Estimates, from a fitted model

# ML-estimated Debye temperature θ_D [kelvin]; ML-estimated thermal conductivity [W/(m K)]; ML-estimated Vickers hardness [HV]; ML-estimated volume per atom [Å³]
BrHfNbNdZr 210 8.0 329 24
vanadium digermanide (P-3m1, #164) 490 10.1 718 15.0
Cu2In9K 190 33.4 203 25
As3K2Lu3Mg3Os3 220 6.6 508 22
Be2SnTe4 220 2.93 265 28
Bi2Dy2In 170 8.1 214 29
RhSi2Tb 350 20.7 661 17.2
Cs2Pd3Se4 130 1.15 124 29